amorphous Ge17Se68Hf15 was studied in ML-r2SCAN with HSE06's shift (remark: a learned potential made the glass; this method failed a lab check), where its estimated optical band gap (Tauc) equals 1.80 eV.
Within ML-r2SCAN with HSE06's shift, amorphous W58Ta29La13 oxide (remark: a learned potential made the glass; this method failed a lab check) is found to have an estimated optical band gap (Tauc) of 4.21 eV.
Within ML-r2SCAN with HSE06's shift, amorphous Hf97Ga3 oxide (remark: a learned potential made the glass; this method failed a lab check) is found to have an estimated optical band gap (Tauc) of 5.43 eV.
Within ML-r2SCAN with HSE06's shift, amorphous Sn63In18W13Si6 oxide (remark: a learned potential made the glass; this method failed a lab check) is found to have an estimated optical band gap (Tauc) of 3.10 eV.
Nb21.9In7.4Si1.5O69.1 glass was studied in ML-r2SCAN with HSE06's shift (remark: a learned potential made the glass; this method failed a lab check), where its estimated optical band gap (Tauc) equals 4.18 eV.
amorphous Mo92La8 oxide was studied in ML-r2SCAN with HSE06's shift (remark: a learned potential made the glass; this method failed a lab check), where its estimated optical band gap (Tauc) equals 3.97 eV.
Within ML-r2SCAN with HSE06's shift, tungsten-lead-tellurium-selenium glass (46 at.% W, 6 at.% Pb, 22 at.% Te and 26 at.% Se) (remark: a learned potential made the glass; this method failed a lab check) is found to have an estimated optical band gap (Tauc) of 1.69 eV.
La22.3Zr10.9Al7.3O45.8N13.7 glass was studied in ML-r2SCAN with HSE06's shift (remark: a learned potential made the glass; this method failed a lab check), where its estimated optical band gap (Tauc) equals 3.58 eV.
Within ML-r2SCAN with HSE06's shift, amorphous Zr47Al27Se22Ti4 oxide (remark: a learned potential made the glass; this method failed a lab check) is found to have an estimated optical band gap (Tauc) of 4.57 eV.
Hf15.6La12.8Zr7.1O64.5 glass was studied in ML-r2SCAN with HSE06's shift (remark: a learned potential made the glass; this method failed a lab check), where its estimated optical band gap (Tauc) equals 5.34 eV.
Within ML-r2SCAN with HSE06's shift, germanium-antimony-tellurium glass (36 at.% Ge, 29 at.% Sb and 35 at.% Te) (remark: a learned potential made the glass; this method failed a lab check) is found to have an estimated optical band gap (Tauc) of 0.31 eV.
phosphorus-tellurium-sulfur glass (17 at.% P, 73 at.% Te and 10 at.% S) was studied in ML-r2SCAN with HSE06's shift (remark: a learned potential made the glass; this method failed a lab check), where its estimated optical band gap (Tauc) equals 0.55 eV.
amorphous Si73P16Sr11 oxide was studied in ML-r2SCAN with HSE06's shift (remark: a learned potential made the glass; this method failed a lab check), where its estimated optical band gap (Tauc) equals 7.17 eV.
amorphous Si48Sn32W20 oxide was studied in ML-r2SCAN with HSE06's shift (remark: a learned potential made the glass; this method failed a lab check), where its estimated optical band gap (Tauc) equals 4.25 eV.
amorphous Ti45Hf41Fe10Al4 oxide was studied in ML-r2SCAN with HSE06's shift (remark: a learned potential made the glass; this method failed a lab check), where its estimated optical band gap (Tauc) equals 4.12 eV.
Within ML-r2SCAN with HSE06's shift, germanium-tellurium-sulfur glass (45 at.% Ge, 26 at.% Te and 29 at.% S) (remark: a learned potential made the glass; this method failed a lab check) is found to have an estimated optical band gap (Tauc) of 0.65 eV.
Within ML-r2SCAN with HSE06's shift, amorphous Ge54S46 (remark: a learned potential made the glass; this method failed a lab check) is found to have an estimated optical band gap (Tauc) of 0.73 eV.
Hf17Y15.2Nb3.2O64.7 glass was studied in ML-r2SCAN with HSE06's shift (remark: a learned potential made the glass; this method failed a lab check), where its estimated optical band gap (Tauc) equals 4.64 eV.
Within ML-r2SCAN with HSE06's shift, amorphous As13Te32Se55 (remark: a learned potential made the glass; this method failed a lab check) is found to have an estimated optical band gap (Tauc) of 0.94 eV.
Within ML-r2SCAN with HSE06's shift, Hf24.5Sr10.4Y2.2O62.8 glass (remark: a learned potential made the glass; this method failed a lab check) is found to have an estimated optical band gap (Tauc) of 5.51 eV.
Within ML-r2SCAN with HSE06's shift, Ti17.7Ta13.4O68.9 glass (remark: a learned potential made the glass; this method failed a lab check) is found to have an estimated optical band gap (Tauc) of 4.19 eV.
Ta17.2Sc15.9O66.9 glass was studied in ML-r2SCAN with HSE06's shift (remark: a learned potential made the glass; this method failed a lab check), where its estimated optical band gap (Tauc) equals 4.87 eV.
Within ML-r2SCAN with HSE06's shift, Ti12Zr8.8Hf6.2Ta5.5O67.6 glass (remark: a learned potential made the glass; this method failed a lab check) is found to have an estimated optical band gap (Tauc) of 4.31 eV.
Within ML-r2SCAN with HSE06's shift, amorphous Al83Y17 oxide (remark: a learned potential made the glass; this method failed a lab check) is found to have an estimated optical band gap (Tauc) of 5.81 eV.